| Crystal | Symmetry | System | Functional | Remark | Defect formation energy E^f for a mid-gap Fermi level [eV] |
|---|---|---|---|---|---|
| Mg2O4Si | Pnma | Sn incorporated on the Mg sublattice, at the chemical potential limit most favorable to the defect | ML-r2SCAN with HSE06 band edges | further charges may be stable | 1.30 |
| Hg3Se4Zn | P-43m | vanadium incorporated on the Hg sublattice, at the chemical potential limit most favorable to the defect | ML-r2SCAN+rVV10 with HSE06 band edges | further charges may be stable | 0.56 |
| AlO6ScTe | P-31c | Cl incorporated on the O sublattice, at the chemical potential limit most favorable to the defect | ML-r2SCAN with HSE06 band edges | further charges may be stable | 2.71 |
| AlBa3F9 | Pnma | Zn incorporated on the Al sublattice, at the chemical potential limit most favorable to the defect | ML-r2SCAN with HSE06 band edges | further charges may be stable | -1.24 |